Output of a DFT surrogate for materials that may not exist.

a-La-Si-Y-O (cation ratio La:Si:Y = 47:34:19) by ML-hybrid DFT (HSE06) (remark: a learned potential made the glass) → estimated gap with tail states 5.48 eV
a-Ge32.3Sc4.8O44.6N18.2 by ML-DFT (r2SCAN) (remark: a learned potential made the glass) → estimated gap with tail states 2.73 eV
amorphous Ge21Se58Te21 by ML-r2SCAN+D3 (remark: a learned potential made the glass) → estimated gap without tail states 1.47 eV
amorphous gallium-germanium-arsenic-selenium (13 at.% Ga, 23 at.% Ge, 28 at.% As and 36 at.% Se) by ML-r2SCAN+D3 (remark: a learned potential made the glass) → estimated gap without tail states 1.47 eV
amorphous As31Ge25Se29S15 by ML-r2SCAN+D3 (remark: a learned potential made the glass) → estimated gap without tail states 1.53 eV
amorphous Y45Si34Ti21 oxide by ML-DFT (r2SCAN) (remark: a learned potential made the glass) → estimated gap with tail states 3.45 eV
a-La24.9Si10.8Sc5.8O40.4N18.1 by ML-hybrid DFT (HSE06) (remark: a learned potential made the glass) → estimated gap with tail states 3.72 eV
amorphous silicon-arsenic-antimony-selenium (26 at.% Si, 11 at.% As, 25 at.% Sb and 38 at.% Se) by ML-hybrid DFT (HSE06) (remark: a learned potential made the glass) → estimated gap without tail states 1.79 eV